Machine-learning estimates, not calculations

With ML-estimated r²SCAN, we obtain for diffusion of interstitial nickel in ordered Si<sub>0.5</sub>Ge<sub>0.5</sub> (space group F-43m, cubic) (ordered zinc-blende, neutral) a migration barrier of 0.46 eV.

Calculations on diffusion of interstitial gold in BeO (space group P6<sub>3</sub>mc, hexagonal) (wurtzite, neutral) with surrogate r²SCAN yield a migration barrier of 0.75 eV.

With surrogate HSE, we obtain for diffusion of interstitial tungsten in SZn (space group F-43m, cubic) (zinc-blende, +4 charge state) a migration barrier of 1.52 eV.

Calculations on diffusion of interstitial nitrogen in HfO<sub>4</sub>Si (space group I4<sub>1</sub>/amd, tetragonal) (zircon-type, -1 charge state) with ML-predicted HSE yield a migration barrier of 1.37 eV.

With ML-predicted r²SCAN, we obtain for vacancy-mediated fluorine diffusion on the copper sublattice in Cu (space group Fm-3m, cubic) (fcc) a migration barrier of 0.75 eV.

With surrogate r²SCAN, we obtain for vacancy-mediated titanium diffusion on the nitrogen sublattice in NTa (space group P-6m2, hexagonal) (WC-type) a migration barrier of 4.69 eV.

Calculations on Mo migration by the interstitial mechanism in SnO2 (space group P42/mnm) (rutile, charge +2) with surrogate r²SCAN yield a migration barrier of 1.19 eV.

With ML-r²SCAN, we obtain for vacancy-mediated hafnium diffusion on the gallium sublattice in GaSb (space group F-43m, cubic) (zinc-blende, -2 charge state) a migration barrier of 1.9 eV.

With ML-r²SCAN, we obtain for vacancy-mediated sulfur diffusion on the silicon sublattice in CSi (space group P6<sub>3</sub>mc, hexagonal) (4H, neutral) a migration barrier of 5.18 eV.

With estimated r²SCAN, we obtain for diffusion of interstitial gold in O<sub>2</sub>Zr (space group P2<sub>1</sub>/c, monoclinic) (monoclinic, +1 charge state) a migration barrier of 2.4 eV.

With estimated r²SCAN, we obtain for diffusion of interstitial ruthenium in Al<sub>2</sub>O<sub>3</sub> (space group R-3c, rhombohedral) (corundum, +4 charge state) a migration barrier of 4.52 eV.

With ML-r²SCAN, we obtain for diffusion of interstitial helium in AlAs (space group F-43m, cubic) (zinc-blende, neutral) a migration barrier of 0.86 eV.